Al₃Sr₃Ge₂SbO₁₄ in P321, Mg on the Sr site | ML-r2SCAN with HSE06 band edges (remark: further charges may be stable) | (0/1-) acceptor level above the valence band 5.37 eV
Cu2HgSnS4 in I-42m, C on S's site | ML-r2SCAN with HSE06 band edges (remark: further charges may be stable) | (0/1-) acceptor level above the valence band 0.36 eV
WMoSe2S2 in P-6m2, interstitial H | an ML model of the study of a defect (r2SCAN+rVV10, against HSE06's band edges) (remark: further charges may be stable) | ΔE_f of the defect at midgap under optimal growth conditions for its formation 1.35 eV
amorphous Mo56Si25Y19 | ML-r²SCAN (remark: a learned potential made the glass) | gravimetric density 7.12 g/cm^3
GdHBr₂ in P6₃/mmc | ML-r2SCAN+rVV10 | m_h 1.66 m0
Ba4Ag2O7 in P31, (11-20) surface | ML-r²SCAN | VBM depth below vacuum 3.32 eV
cadmium selenide/Hg₀.₄₃₇₅Zn₀.₂₅Mg₀.₃₁₂₅Se, pseudomorphic on InP(001) | ML-HSE06 + spin-orbit coupling (remark: this method failed a lab check) | valence band offset of CdSe with respect to Hg₀.₄₃₇₅Zn₀.₂₅Mg₀.₃₁₂₅Se 0.02 eV
Mn7AlV3Te8Se12 in F-43m | ML-HSE06 | estimated bandgap 0.00 eV
film of Fm3̄m magnesium oxide (100) on Pnma titanium monosilicide (110), coincidence cell 2 | ML-r2SCAN+rVV10 (remark: this method failed a lab check) | work of interfacial separation 0.92 J/m^2
BiPt₅Cr in P4/mmm | ML-r²SCAN | estimated bandgap 0.00 eV
Se₅₇Ga₁₇Te₁₅Ge₁₁ glass | ML-r2SCAN+D3 (remark: a learned potential made the glass) | estimated gap without tail states 1.37 eV
vanadium disilicide/α-Ga₂O₃(0001) Schottky junction | ML-r²SCAN | interfacial energy -0.48 J/m^2
La₂O₃-SiO₂ glass (molar ratio 73.9:26.1) | ML-r2SCAN+rVV10 (remark: a learned potential made the glass) | gravimetric density 5.88 g/cm^3
Re₃Mo₂O₂Si₈H₅ in P1 | ML-r2SCAN+rVV10 | modulus of rigidity (G) 91 GPa
Ta₂O₅-HfO₂-ZrO₂-SiO₂ glass (molar ratio 38.9:30.6:23.6:6.9) | ML-r2SCAN+rVV10 (remark: a learned potential made the glass) | Young's modulus 106 GPa
(0 0 1)-oriented MoHf₂O₆ surface in P1̄ | ML-r2SCAN+rVV10 | surface energy γ 1.52 J/m^2
(1 0 0)-oriented W₂O₅I₂ surface in C2/c, from the bulk band edges | ML-HSE06 | VBM depth below vacuum 5.99 eV
SiO₂-Na₂O glass (molar ratio 87.6:12.4) | ML-r2SCAN with HSE06's shift (remark: a learned potential made the glass; this method failed a lab check) | estimated E_Tauc 6.51 eV
In₀.₄₃₇₅Al₀.₃₇₅Ga₀.₁₈₇₅P/Zn₀.₈₁₂₅Cd₀.₁₈₇₅Se₀.₅₆₂₅Te₀.₄₃₇₅, pseudomorphic on GaAs(001) | ML-HSE06 + spin-orbit coupling (remark: this method failed a lab check) | conduction band offset of Zn₀.₈₁₂₅Cd₀.₁₈₇₅Se₀.₅₆₂₅Te₀.₄₃₇₅ with respect to In₀.₄₃₇₅Al₀.₃₇₅Ga₀.₁₈₇₅P 0.01 eV
(0 1 0)-oriented CoV₄NbO₉ surface in Pmmn | ML-r2SCAN+U | surface energy γ 1.38 J/m^2
film of P4/nmm zirconium silicon sulfide (001) on C2/m bismuth diselenide (100) | ML-r2SCAN+rVV10 (remark: this method failed a lab check) | work of interfacial separation 0.42 J/m^2
Si₈V₁₅O₅₆As in P1̄ | ML-r²SCAN | compression modulus 47.8 GPa
amorphous Te48Si18Se34 | ML-r2SCAN+rVV10 (remark: a learned potential made the glass) | gravimetric density 4.50 g/cm^3
1L MoSi₂N₄ in contact with iridium(100) | ML-r2SCAN+rVV10 | unrelaxed work of adhesion 0.54 J/m^2
ZrB₄H₁₆ in P4̄3m | ML-r2SCAN+rVV10 | estimated bandgap 5.42 eV
Pt₂Ru₄Mo₃V₇ in R3̄ | ML-r²SCAN | heat of formation -0.30 eV per atom
beryllium oxide (101̄0) (wurtzite type) with a rhenium(0001) overlayer | ML-r2SCAN+rVV10 with HSE06 band edges | Schottky barrier to the conduction band 5.35 eV
ordered Na₀.₅Li₀.₅SnN in Cm | ML-HSE06 | estimated bandgap 1.84 eV
Im-3m Cr(110) on R-3c InF3(11-20), fit 3 | ML-r2SCAN+rVV10 with HSE06 band edges (remark: this method failed a lab check) | Schottky barrier to the conduction band 0.42 eV
Ru₅Ni₆Ba₉K₅O₃₀ in R3̄c | ML-r2SCAN+U | compression modulus 95 GPa
S₅₃As₃₉Si₈ glass | an ML model of a learned potential | specific mass 2.81 g/cm^3
NaCsS in P6₃/mmc | ML-r2SCAN and r2SCAN+rVV10 | ε_∞ 3.69